ML-r2SCAN+SOC predicts that hexagonal Rb2HfH6 (No. 189) has a r2SCAN gap with the coupling of 4.07 eV.
ML-r2SCAN+SOC predicts that monoclinic Ag2S2O7 (silver pyrosulfate) (No. 12) has a r2SCAN gap with the coupling of 2.66 eV.
ML-r2SCAN+SOC gives orthorhombic K2CdHI5 (No. 36) a r2SCAN gap with the coupling of 2.45 eV.
ML-r2SCAN+SOC predicts that cubic La3Y3Ga10S24 (No. 230) has a r2SCAN gap with the coupling of 2.06 eV.
ML-r2SCAN+SOC gives monoclinic Rb2Pu2HfS6 (No. 12) a r2SCAN gap with the coupling of 0.64 eV.
ML-r2SCAN+SOC predicts that triclinic Mg23Be7PtO32 (No. 2) has a r2SCAN gap with the coupling of 2.97 eV.
ML-r2SCAN+SOC predicts that monoclinic KLu3TaI7O4 (No. 10) has a r2SCAN gap with the coupling of 1.29 eV.
ML-r2SCAN+SOC gives triclinic C16H17ReO4 (No. 2) a r2SCAN gap with the coupling of 3.19 eV.
ML-r2SCAN+SOC predicts that TaWFeCoSn2 (R3m) has a r2SCAN gap with the coupling of 0.80 eV.
ML-r2SCAN+SOC predicts that SrPoO3 (P21/m) has a r2SCAN gap with the coupling of 1.72 eV.
ML-r2SCAN+SOC predicts that monoclinic MgBeSe2 (No. 8) has a r2SCAN gap with the coupling of 3.26 eV.
ML-r2SCAN+SOC gives orthorhombic K2SbCl5 (No. 63) a r2SCAN gap with the coupling of 3.65 eV.
ML-r2SCAN+SOC gives orthorhombic GeMn2Ta2O9 (No. 63) a r2SCAN gap with the coupling of 1.80 eV.
ML-r2SCAN+SOC gives RbGa3Te5 (P21/c) a r2SCAN gap with the coupling of 1.36 eV.
ML-r2SCAN+SOC predicts that Ba2SrGa2O6 (I4/mmm) has a r2SCAN gap with the coupling of 1.59 eV.
ML-r2SCAN+SOC predicts that monoclinic Fr3Al2P3 (No. 11) has a r2SCAN gap with the coupling of 1.59 eV.
ML-r2SCAN+SOC predicts that Rb3GaSe3 (P21/c) has a r2SCAN gap with the coupling of 2.65 eV.
ML-r2SCAN+SOC gives Sr3H5Cl (Cmcm) a r2SCAN gap with the coupling of 2.91 eV.
ML-r2SCAN+SOC gives triclinic Ca4Sc2V2PdSe13O3 (No. 1) a r2SCAN gap with the coupling of 0.41 eV.
ML-r2SCAN+SOC gives triclinic Ge11H15PO3 (No. 2) a r2SCAN gap with the coupling of 2.33 eV.
ML-r2SCAN+SOC predicts that monoclinic C10H9O (No. 14) has a r2SCAN gap with the coupling of 2.46 eV.
ML-r2SCAN+SOC predicts that monoclinic Na2LaInCl6 (No. 14) has a r2SCAN gap with the coupling of 3.44 eV.
ML-r2SCAN+SOC gives Cs3ZnB5O10 (P21/c) a r2SCAN gap with the coupling of 4.85 eV.
ML-r2SCAN+SOC gives Na6Ca12BiSb3As6 (P-6m2) a r2SCAN gap with the coupling of 0.73 eV.
ML-r2SCAN+SOC predicts that trigonal Ca3AcBi3 (No. 163) has a r2SCAN gap with the coupling of 0.50 eV.
ML-r2SCAN+SOC gives tetragonal RbKCdTe2 (No. 119) a r2SCAN gap with the coupling of 1.48 eV.
ML-r2SCAN+SOC gives CaTa6P2Pd3O27 (Pnna) a r2SCAN gap with the coupling of 1.51 eV.
ML-r2SCAN+SOC gives monoclinic Ba3OSe2 (No. 4) a r2SCAN gap with the coupling of 2.53 eV.
ML-r2SCAN+SOC gives monoclinic ordered Cs1.5Na0.5S (No. 11) a r2SCAN gap with the coupling of 2.67 eV.
ML-r2SCAN+SOC predicts that C17H11N3O3 (P21) has a r2SCAN gap with the coupling of 2.15 eV.
ML-r2SCAN+SOC gives triclinic C18H28Br4V4O10S2Zn (No. 2) a r2SCAN gap with the coupling of 1.79 eV.
ML-r2SCAN+SOC gives triclinic C12H12N2O2Ba2 (No. 2) a r2SCAN gap with the coupling of 3.42 eV.